Estimated by a model fitted to DFT

When a substitutional La impurity at the Hf site neighboring a substitutional Mg impurity at the Zr site (La_Hf–Mg_Zr) in ordered Hf0.5Zr0.5O2 (Pc) (atomically ordered alloy) is calculated with ML-predicted hybrid DFT (HSE06), the binding energy (positive if they attract) (La_Hf(-1) + Mg_Zr(+1) → La_Hf–Mg_Zr(0)) is 1.22 eV.
When a substitutional Y impurity at the Sc site neighboring the H interstitial (Y_Sc–H_i) in bixbyite Sc2O3 is calculated with estimated hybrid DFT (HSE06), the binding energy (positive if they attract) (Y_Sc(0) + H_i(+1) → Y_Sc–H_i(+1)) is 0.05 eV.
We ran ML-estimated hybrid DFT (HSE06) on a substitutional La impurity at the In site neighboring a substitutional Sn impurity at the Zn site (La_In–Sn_Zn) in InGaZnO4 (indium gallium zinc oxide) (P2/m) (atomically ordered alloy) and found that its binding energy (positive if they attract) (La_In(0) + Sn_Zn(+2) → La_In–Sn_Zn(+2)) is 0.05 eV.
When a substitutional I impurity at the O site neighboring the N interstitial (I_O–N_i) in monoclinic HfO2 is calculated with surrogate hybrid DFT (HSE06), the binding energy (positive if they attract) (I_O(+1) + N_i(+1) → I_O–N_i(+2)) is 0.32 eV.
When a substitutional Sb impurity at the Al site neighboring a substitutional Si impurity at the Al site (Sb_Al–Si_Al) in theta-Al2O3 is calculated with ML-hybrid DFT (HSE06), the binding energy (positive if they attract) (Fermi level at the conduction band's bottom) is 0.7 eV.
When Te on As's site next to interstitial C in CuAu-I ordered InGaAs2 (P-4m2) (an ordered alloy) is calculated with ML-predicted hybrid DFT (HSE06), the binding energy (positive if they attract) (Fermi level at the conduction band's bottom) is 0.21 eV.
We ran surrogate hybrid DFT (HSE06) on I on N's site next to interstitial F in wurtzite GaN (P63mc) and found that its binding energy (positive if they attract) (I_N(+2) + F_i(-1) → I_N–F_i(+1)) is 1.4 eV.
When a substitutional Mg impurity at the Si site neighboring interstitial Si (Mg_Si–Si_i) in 4H-SiC is calculated with estimated hybrid DFT (HSE06), the binding energy (positive if they attract) (Mg_Si(0) + Si_i(+2) → Mg_Si–Si_i(+2)) is 2.52 eV.
We ran surrogate hybrid DFT (HSE06) on a substitutional C impurity at the N site neighboring a substitutional Li impurity at the B site (C_N–Li_B) in zinc-blende BN and found that its binding energy (positive if they attract) (C_N(0) + Li_B(0) → C_N–Li_B(0)) is 1.48 eV.
When a substitutional Bi atom neighboring the Co interstitial (Bi_Ge–Co_i) in diamond-cubic Ge is calculated with ML-estimated hybrid DFT (HSE06), the binding energy (positive if they attract) (Bi_Ge(+1) + Co_i(+1) + 2 e⁻ → Bi_Ge–Co_i(0)) is -0.09 eV.
When Bi on Si's site next to interstitial K in diamond cubic Si (Fd-3m) is calculated with ML-predicted hybrid DFT (HSE06), the binding energy (positive if they attract) (Bi_Si(+1) + K_i(+1) → Bi_Si–K_i(+2)) is -0.32 eV.
When a substitutional Ag impurity at the Ge site neighboring a substitutional Au impurity at the Si site (Ag_Ge–Au_Si) in zinc-blende Si0.5Ge0.5 (F-43m) (atomically ordered alloy) is calculated with ML-estimated hybrid DFT (HSE06), the binding energy (positive if they attract) (Ag_Ge(0) + Au_Si(0) → Ag_Ge–Au_Si(0)) is 1.05 eV.
When a substitutional Si impurity at the W site neighboring a substitutional Zr impurity at the W site (Si_W–Zr_W) in tungstenite (WS2) (P63/mmc) is calculated with ML-predicted hybrid DFT (HSE06), the binding energy (positive if they attract) (Fermi level at the valence band's top) is 0.31 eV.
We ran ML-estimated hybrid DFT (HSE06) on a substitutional Cr atom neighboring a substitutional Si atom (Cr_C–Si_C) in diamond (C) and found that its binding energy (positive if they attract) (Cr_C(-1) + Si_C(0) → Cr_C–Si_C(-1)) is -0.82 eV.
We ran ML-hybrid DFT (HSE06) on a substitutional Be impurity at the Ga site neighboring a substitutional Li impurity at the Ga site (Be_Ga–Li_Ga) in zinc-blende GaP and found that its binding energy (positive if they attract) (Be_Ga(-1) + Li_Ga(0) → Be_Ga–Li_Ga(-1)) is 0.24 eV.
When C on Al's site next to interstitial H in wurtzite AlN (P63mc) is calculated with estimated hybrid DFT (HSE06), the binding energy (positive if they attract) (C_Al(+1) + H_i(-1) → C_Al–H_i(0)) is 2.92 eV.
When Be on La's site next to P on Al's site in rhombohedral LaAlO3 (R-3c) is calculated with surrogate hybrid DFT (HSE06), the binding energy (positive if they attract) (Be_La(-1) + P_Al(0) → Be_La–P_Al(-1)) is 0.83 eV.
We ran ML-estimated hybrid DFT (HSE06) on a substitutional As impurity at the S site neighboring the Mn interstitial (As_S–Mn_i) in zinc-blende ZnS (F-43m) and found that its binding energy (positive if they attract) (As_S(-1) + Mn_i(+1) → As_S–Mn_i(0)) is 0.93 eV.
We ran surrogate hybrid DFT (HSE06) on a substitutional Y impurity at the Ga site neighboring a Ga vacancy (Y_Ga–V_Ga) in zinc-blende GaAs and found that its binding energy (positive if they attract) (Y_Ga(0) + v_Ga(-2) → Y_Ga–v_Ga(-2)) is 0.34 eV.
When a substitutional Cl impurity at the P site neighboring a substitutional Ga impurity at the P site (Cl_P–Ga_P) in zinc-blende InP is calculated with ML-hybrid DFT (HSE06), the binding energy (positive if they attract) (Cl_P(+2) + Ga_P(+1) → Cl_P–Ga_P(+3)) is -0.18 eV.
We ran surrogate hybrid DFT (HSE06) on Ca on Zr's site next to Zr on O's site in monoclinic ZrO2 (P21/c) and found that its binding energy (positive if they attract) (Ca_Zr(-2) + Zr_O(-1) → Ca_Zr–Zr_O(-3)) is 0.09 eV.
We ran ML-hybrid DFT (HSE06) on a substitutional F impurity at the O site neighboring interstitial O (F_O–O_i) in α-quartz SiO2 and found that its binding energy (positive if they attract) (F_O(+1) + O_i(-2) → F_O–O_i(-1)) is 5.5 eV.
When a substitutional Na impurity at the Ge site neighboring the Mn interstitial (Na_Ge–Mn_i) in quartz-type GeO2 is calculated with ML-predicted hybrid DFT (HSE06), the binding energy (positive if they attract) (Na_Ge(-1) + Mn_i(+1) → Na_Ge–Mn_i(0)) is 4.31 eV.
We ran ML-predicted hybrid DFT (HSE06) on a substitutional P impurity at the Se site neighboring a substitutional Ti impurity at the W site (P_Se–Ti_W) in 2H-WSe2 and found that its binding energy (positive if they attract) (P_Se(-1) + Ti_W(-2) → P_Se–Ti_W(-3)) is -1.18 eV.
When Na on Ga's site next to Sn on Ga's site in β-Ga2O3 (C2/m) is calculated with ML-predicted hybrid DFT (HSE06), the binding energy (positive if they attract) (Na_Ga(-1) + Sn_Ga(+1) → Na_Ga–Sn_Ga(0)) is 0.52 eV.
We ran estimated hybrid DFT (HSE06) on a substitutional B impurity at the Be site neighboring a substitutional Hf impurity at the Be site (B_Be–Hf_Be) in wurtzite BeO and found that its binding energy (positive if they attract) (Fermi level at the valence band's top) is -1.09 eV.